## Nd2O2Se (space group P-3m1, trigonal)
ML-DD-r2SCANH results
remark: 4f levels left out
DD-r²SCANH direct–fundamental gap difference Eg,dir − Eg: 0.34 eV

## Ba2MnAlN3 (space group C2/c)
ML-DD-r2SCANH with spin-orbit coupling results
DD-r²SCANH direct–fundamental gap difference Eg,dir − Eg: 0.06 eV

## GaIn6P7 (space group R3, rhombohedral)
ML-DD-r2SCANH with spin-orbit coupling results
DD-r²SCANH direct–fundamental gap difference Eg,dir − Eg: 0.00 eV

## W4Sc3CoY4O24 (space group P1, triclinic)
ML-DD-r2SCANH with spin-orbit coupling results
DD-r²SCANH direct–fundamental gap difference Eg,dir − Eg: 0.02 eV

## La2O3 (space group R-3c, rhombohedral)
ML-DD-r2SCANH results
DD-r²SCANH direct–fundamental gap difference Eg,dir − Eg: 0.07 eV

## Ca2Li2Si5O13 (space group P-1, triclinic)
ML-DD-r2SCANH with spin-orbit coupling results
DD-r²SCANH direct–fundamental gap difference Eg,dir − Eg: 0.02 eV

## SnClF (space group Pna21, orthorhombic)
ML-DD-r2SCANH with spin-orbit coupling results
DD-r²SCANH direct–fundamental gap difference Eg,dir − Eg: 0.07 eV

## Ag3AsO4 (space group P4122, tetragonal)
ML-DD-r2SCANH with spin-orbit coupling results
DD-r²SCANH direct–fundamental gap difference Eg,dir − Eg: 0.04 eV

## Hf2Ca3O7 (space group Cmcm, orthorhombic)
ML-DD-r2SCANH with spin-orbit coupling results
DD-r²SCANH direct–fundamental gap difference Eg,dir − Eg: 0.02 eV

## BeLi2F4 (space group R-3, rhombohedral)
ML-DD-r2SCANH with spin-orbit coupling results
DD-r²SCANH direct–fundamental gap difference Eg,dir − Eg: 0.00 eV

## AcS2 (space group Pa-3, cubic)
ML-DD-r2SCANH with spin-orbit coupling results
DD-r²SCANH direct–fundamental gap difference Eg,dir − Eg: 0.19 eV

## Y2SeS2 (space group P-4m2)
ML-DD-r2SCANH with spin-orbit coupling results
DD-r²SCANH direct–fundamental gap difference Eg,dir − Eg: 0.17 eV